{"formula": "monoclinic BaMg8Zn15S24", "sg": "Cm", "xc": "ML-r2SCAN, averaged at 300 K, over all directions", "mean hole effective mass mh* [m_e]": 1.61}
{"formula": "monoclinic Fr2BiSbO4", "sg": "P2_1", "xc": "ML-r2SCAN meta-GGA", "hole mass [m_e]": 2.77}
{"formula": "trigonal PbBSbO6", "sg": "P-31c", "xc": "ML-r2SCAN meta-GGA", "hole mass [m_e]": 3.4}
{"formula": "orthorhombic Na2Se", "sg": "Cmcm", "xc": "ML-r2SCAN meta-GGA", "hole mass [m_e]": 1.51}